compound & symmetry & method & estimated minimum direct band gap [eV] \\
\hline
CdSnAs2 & I-42d & ML-DFT (r2SCAN) & 0.1 \\